Estimates, from a fitted model

Columns: ML-estimated thermal conductivity [W/mK]; ML-estimated Young's modulus [GPa]; ML-estimated energy of formation [eV/atom]; ML-estimated average volume per atom [Å³]; ML-estimated maximum zone-centre phonon frequency [cm⁻¹]
Li4La2Ti4O13: 1.84 181 -3.20 11.2 868
Ce₃Pd₀.₀₃Mn₀.₉₇Bi₅: 3.00 56 -0.79 29 168
YCuAs: 2.83 138 -0.97 18.9 222
orthorhombic Si₂Os (Fddd): 18.6 302 -0.40 14.0 508
LiY₀.₂₂Lu₀.₇₈F₄: 3.79 91 -4.03 11.7 506
RbNdSnGeTe₅: 0.427 28.0 -0.80 35 215
ZrN0.68Ga0.12: 11.2 273 -1.60 14.1 564
tetragonal MgAl₂Te₄ (I-4): 2.34 42.2 -0.74 31 335
RbSe₃: 0.77 21.9 -0.57 31 253
Lu₃Ga₅S₁₂: 2.13 76 -1.44 22 400
CuCo0.2Sn1.8S4 (Fd-3m): 1.33 73 -0.50 21 352
Hg₀.₈₁Cd₀.₁₉Te: 0.94 37.7 -0.21 34 152
ordered Si₀.₅Sn₀.₅O₂: 19.6 195 -2.50 11.6 1037
KCuAs₃O₉: 3.00 67 -1.47 13.9 1000
La₃ErS₆: 1.34 85 -2.43 24 327
Cd₀.₄₆Ba₀.₅₄F₂: 1.65 65 -3.36 16.2 408
Ba₂InF₇: 1.67 69 -3.65 15.6 516
ordered ZnGeAs₁.₂₅P₀.₇₅: 7.2 110 -0.25 22 366
ErPtS: 10.3 122 -1.50 19.1 287
rhombohedral Mg₂Sm₃Sb₃O₁₄ (R-3m): 2.55 215 -2.78 12.3 787
Ag₃TiS₃.₉₃Se₀.₀₇: 0.57 31.6 -0.59 23 428
LuP₂IO₆: 2.65 63 -2.70 16.8 1223
Ga₁₃Tl₃S₂₁: 1.10 53 -0.89 23 424
Rb0.4Cs0.6F: 0.79 29.9 -2.87 25 173
CsSmTe₂: 1.13 40.3 -1.62 40 140
Li₃Sc₃ZnS₇: 2.00 93 -1.84 18.1 408
La₀.₇Pr₀.₃Sn₃: 17.8 64 -0.62 27 153
CaNi(CO3)2: 4.92 128 -1.99 10.4 1465
BaFPbLaO₃: 1.26 75 -2.95 18.9 549
cubic Zr₁.₁₂Si₀.₀₉Sb₀.₈₁Ir₀.₉₈ (F-43m): 5.1 178 -0.99 19.7 275
rhombohedral K₂ZrTeO₆ (R3): 5.4 226 -2.35 13.3 819
Sb0.1As0.9OF3: 1.67 25.6 -2.01 14.3 1058